Surrogate-model predictions

According to ML-predicted r2SCAN+rVV10, a film of I4/mmm PbF4(001) on P63/mmc LaSeF(10-10) has a work of separation of 1.3 J/m². At the ML-predicted r2SCAN+rVV10 level, Fm-3m VN(100) on Pm-3m NbO(100) shows a work of separation of 4.4 J/m². According to ML-predicted r2SCAN+rVV10, a film of P4/mmm MnIr(101) on I4/m Ti5Se4(110) has a work of separation of 2 J/m². According to ML-predicted r2SCAN+rVV10, a film of Fm-3m Li2S(111) on P-3c1 Mg4Nb2O9(0001) has a work of separation of 1.1 J/m². At the ML-predicted r2SCAN+rVV10 level, a film of Fm-3m Al(111) on I-42m Cu2ZnGeS4(110) (remark: this method failed a lab check: work of separation) shows a work of separation of 0.9 J/m². According to ML-predicted r2SCAN+rVV10, a film of I4/mcm CuAl2(101) on P63/mmc AuSn(0001) has a work of separation of 2.5 J/m². According to ML-predicted r2SCAN+rVV10, a film of Pm-3m TaIr3(100) on F-43m DyNiSb(100) (remark: this method failed a lab check: work of separation) has a work of separation of 3.7 J/m². At the ML-predicted r2SCAN+rVV10 level, a film of P4/nmm NdOBr(001) on Fm-3m CaSe(100) shows a work of separation of 0.5 J/m².